README: all listed values are machine-learned estimates of what the stated method would give and should not be cited as calculations or measurements. Some random noise has been added.

The value we adopt for the estimated hybrid DFT (HSE06) Eb (neutral defects, positive = bound) of a substitutional silicon impurity at the germanium site next to interstitial zirconium in quartz-type GeO2 is 0.95 eV.
The entry for an extra lithium atom between lattice sites bound to a single In2V defect in germanium records the estimated hybrid DFT (HSE06) attachment energy (one extra neutral interstitial joining a neutral cluster, positive if bound) as 1.2 eV.
The estimated DFT (r2SCAN) prediction for the segregation energy per atom (most stable interface position minus a position inside the semiconductor) of the magnesium-on-Si substitution at the junction of PtSn and Si(111) (remark: an idealized interface) is -3.7 eV.
The estimated hybrid DFT (HSE06) value of the binding energy of the complex (> 0 is attractive) for neutral pair from neutral constituents for a fluorine-on-oxygen substitution next to a hydrogen-on-oxygen substitution (F_O–H_O) in tetragonal stannous oxide is 0.3 eV.
Property: binding energy (positive if they attract) (between neutral defects); system: a defect pair of a Cd substitutional and a Ni interstitial (Cd_Si–Ni_i) in silicon (Si); estimated hybrid DFT (HSE06) value: 1.6 eV.
Question: For an interstitial Pt atom next to an interstitial Zn atom (Pt_i–Zn_i) in tetragonal SrTiO3, what is the Eb (neutral defects, isolated defects minus complex) in estimated hybrid DFT (HSE06)? Answer: 1.12 eV.
The value we adopt for the estimated DFT (r2SCAN) segregation energy (dopant energy at the best interface site minus that inside the semiconductor) of boron at an interstitial site at an interface site in the ZrH (relaxed from COD 1540981)/Si(110) stack (remark: an idealized interface) is about -3.8 eV.
The table lists the estimated DFT (r2SCAN) work of separation after relaxation for Ba(110) on B-terminated VB2(0001) with 2.0 atoms/nm² of nitrogen trapped beneath the film (remark: not checked against measurements) as 1.97 J m-2.
In the estimated hybrid DFT (HSE06) description of a vacant site bordered by one Ga and one Te in substitutional positions in diamond-cubic Ge (Fd-3m), the total association energy (energy released when the vacancy and all dopants come together, all species neutral) is 3.6 eV.
For the (Sn_Ga–F_i) defect complex in zinc blende GaAs (F-43m, #216), we find the estimated hybrid DFT (HSE06) binding energy of the complex for neutral defects (isolated defects minus complex) to be 1.7 eV.
If you need the work of separation (relaxed separated slabs minus the joined interface, per unit area, with the impurity on its preferred side) for the Pd(111)/tetragonal zirconia-type ZrO2(101) boundary decorated with 1.3e15 carbon atoms per square centimetre (remark: not checked against measurements), estimated DFT (r2SCAN) gives 0.3 J m-2.
The estimated hybrid DFT (HSE06) number for the overall binding energy of the vacancy-dopant cluster Sn3PV in α-Ge (remark: all defects neutral) is about 3.0 eV.
The predicted dopant segregation energy for chromium at an interstitial site at the plane of contact between a-HfSiO4 and Si(100) (remark: an idealized interface; a learned potential made the glass), using estimated DFT (r2SCAN), is about -0.4 eV.
For copper at an interstitial site at the Si(100) face beneath a layer of Pd (remark: an idealized interface), the segregation energy expected from estimated DFT (r2SCAN) is about -1.4 eV.
Estimated binding energy for neutral defects (positive = bound) for a pair made of an In-site vacancy and B replacing Ga in CuAu-type InGaAs2 (alloy in an ordered configuration) (estimated hybrid DFT (HSE06)): 0.3 eV.
Property: binding energy Eb (energy released on pairing) for neutral defects; system: S on O's site next to interstitial Zn in monoclinic ZrO2 (P21/c); estimated hybrid DFT (HSE06) value: about 0.6 eV.
The estimated r2SCAN+rVV10 work of separation (relaxed, with the impurity staying on whichever surface gives the lower energy) for the TiN(001)/RuSi(110) interface after the addition of 12.1 atoms/nm² of nitrogen (remark: this method has passed no lab check, and failed one on pairs that react) is 1.5 J m-2.
The short answer is that the estimated hybrid DFT (HSE06) association energy (positive means attraction) for neutral defects for the (Cr(Ge)–Hf(i)) defect complex in zinc-blende Si0.5Ge0.5 (an ordered alloy) is about 2.31 eV.
